| compound | functional | remark | separation work [J m-2] |
|---|---|---|---|
| HfSiO4(110) covered by Ti5Al2C3(0001) | ML-r2SCAN+rVV10 | this method failed a lab check | 2.4 |
| TaRuSb(110) covered by WS2(0001) | ML-r2SCAN+rVV10 | this method failed a lab check | 0.8 |
| tetragonal PbTiO3(100) covered by TiAl3(112), fit 2 | ML-r2SCAN+rVV10 | this method failed a lab check | 1.8 |
| TlF(100) covered by YNiSb(110) | ML-r2SCAN+rVV10 | this method failed a lab check | 0.7 |